ScPd3 in contact with InGaAs2(110) was studied in ML-r2SCAN with HSE06 band edges (remark: this method failed a lab check), where its φBn equals -0.09 eV.
BaZn2P2 (space group Pnma) was studied in ML-r2SCAN+rVV10 (remark: without LO-TO splitting), where its top zone-centre optical mode equals 331 cm-1.
Mg0.57Si0.3Sr0.13OxNy glass (N/(N+O) = 0.06) was studied in ML-r2SCAN (remark: a learned potential made the glass), where its ΔE_form equals -2.85 eV/atom.
W and La on each other's sites in LaGaWO6 (space group P21/c) (charge: 0) was studied in ML-r2SCAN, where its defect formation energy E_form of a closely spaced antisite pair equals 4.37 eV.
Within ML-RPBE, In2Ni2Ag5(010) surface (space group P-1) is found to have an adsorption energy of atomic hydrogen at the GGA-RPBE level of -0.02 eV.
ScPdSb(110) surface (space group F-43m) (from the bulk band edges) was studied in ML-HSE06, where its ionization energy equals 3.97 eV.
Within an ML model of a dielectric-dependent hybrid with spin–orbit coupling, the LaScO3–La0.5Y0.5Al0.5Lu0.5O3 heterointerface, pseudomorphic on LaIn0.5Lu0.5O3(001) (remark: this method failed a lab check) is found to have a valence-band edge of the first layer above that of the second layer of -0.19 eV.
Ti12Si(111) surface (space group Im-3) was studied in ML-r2SCAN, where its surface energy γ equals 2.07 J/m².
Ni2O2F3 (space group P-1) was studied in ML-HSE06, where its optical permittivity ε_opt equals 3.63.
Within ML-PBEsol, LaRhCr (space group Pnma) is found to have an electron-phonon resistivity at 300 K of 144 μΩ·cm.
Ti0.75Mg0.25O1.75 glass was studied in ML-r2SCAN+rVV10 (remark: a learned potential made the glass), where its per-atom formation energy equals -3.26 eV/atom.
Within ML-r2SCAN+U, Ag2CuFeO4 (space group P2/m) (remark: without LO-TO splitting) is found to have a top zone-centre optical mode of 604 cm-1.
Within an ML model of a learned potential, S52Sb15Si24Te9 glass is found to have a density ρ of 2.73 g/cm^3.
a-SiO2/a-HfO2 (oxide layer: 75% Bi + 25% Ge) was studied in ML-r2SCAN (remark: a learned potential made the glass; this method failed a lab check; the HfO2 is largely crystalline), where its threshold-voltage change (ΔVTH) equals -0.615 V.
ordered KFeBr0.75Cl2.25 (space group Pnma) was studied in ML-r2SCAN+U+rVV10 and HSE06, where its optical permittivity ε_opt equals 2.98.
the 4H-SiC–amorphous V0.8Mg0.2O1.89N0.21 interface was studied in ML-r2SCAN with hybrid band edges (remark: a learned potential made the glass; this method failed a lab check), where its conduction band offset (barrier for electrons) equals -0.26 eV.